Properties predicted by machine learning for materials that may not exist (not calculations).

| compound | space group | functional | static relative permittivity |
|---|---|---|---|
| rhombohedral AgSr3Be3B3O9F4 | R3m, rhombohedral | ML-r2SCAN meta-GGA | 8.9 |
| monoclinic ZnPb2F8 | P2_1/c, monoclinic | ML-r2SCAN meta-GGA | 12.6 |
| Nd6O7Se2 | P2/m | ML-HSE06 hybrid DFT | 18.2 |
| FrKPdS2 | R3 | ML-r2SCAN and r2SCAN+rVV10 | 9.0 |
| orthorhombic Zn3Al6Te4Se8 | Pbcm, orthorhombic | ML-r2SCAN and r2SCAN+rVV10 | 8.7 |
| rhombohedral Zr2CaBaN4 | R-3m, rhombohedral | ML-r2SCAN meta-GGA | 102 |
| monoclinic Au6Ru3Nb2Br4O17 | C2/c, monoclinic | ML-r2SCANh | 15.6 |
| triclinic TiLa8CaGe8Se6S24 | P-1, triclinic | ML-r2SCANh | 14.0 |
| Ag2SeSiS4 | Pmn21 | ML-r2SCAN meta-GGA | 9.9 |
| monoclinic Ac2TeSe6 | Pc, monoclinic | ML-r2SCAN and r2SCAN+rVV10 | 19.8 |
| LaCo3Ag2F11 | Cm | ML-r2SCAN+U and HSE06 | 9.8 |
| triclinic ZnSi8O4F4·4H2O | P-1, triclinic | ML-r2SCAN and r2SCAN+rVV10 | 4.23 |
| ZnAlSbTe | Pmn21 | ML-HSE06 hybrid DFT | 10.6 |
| monoclinic In2SrSi3O10 | P2_1/m, monoclinic | ML-r2SCAN meta-GGA | 8.9 |
| rhombohedral Hg3CdDy4K4Te12 | R-3m, rhombohedral | ML-r2SCAN and r2SCAN+rVV10 | 15.1 |
| orthorhombic Sc2BaS4 | Cmcm, orthorhombic | ML-r2SCAN meta-GGA | 22.3 |
| monoclinic CrAlH2O4 | C2/m, monoclinic | ML-HSE06 hybrid DFT | 7.9 |
| tetragonal AlCuSi2As4 | P-42c, tetragonal | ML-HSEsol | 11.9 |
| tetragonal HgZnSm4O8 | I4_1/amd, tetragonal | ML-r2SCANh | 18.9 |
| K2Ba4Ni5TeO18 | P-3m1 | ML-r2SCAN meta-GGA | 14.2 |
| monoclinic CdSiAg2Mo2W4Se16 | C2, monoclinic | ML-r2SCAN meta-GGA | 11.5 |
| monoclinic Pb(OH)Br (lead hydroxide bromide) | C2/m, monoclinic | ML-r2SCAN meta-GGA | 22.4 |
| orthorhombic K3NpO6H2 | Fdd2, orthorhombic | ML-r2SCAN meta-GGA | 8.2 |
| LaCs(CO3)2 | C2/c | ML-r2SCAN meta-GGA | 8.4 |
| Ba4Sr2Hf3Si3O18 | P3m1 | ML-r2SCAN and HSE06 | 23.1 |
| monoclinic CuGa2Li4N2O5 | Cc, monoclinic | ML-r2SCAN meta-GGA | 8.7 |
| Li5Th2F13 | C2/m | ML-r2SCAN meta-GGA | 9.2 |
| SrNi2(AsO4)2 | R-3 | ML-r2SCAN+U and HSE06 | 15.0 |
| triclinic Ca3Sr21Te16O8 | P-1, triclinic | ML-r2SCAN and r2SCAN+rVV10 | 12.5 |
| InSbO4 | P2/c | ML-r2SCAN and HSE06 | 10.9 |
| monoclinic YSiF7 | P2_1, monoclinic | ML-r2SCAN meta-GGA | 6.29 |
| LaYGa2O6 | Ibca | ML-r2SCAN meta-GGA | 17.0 |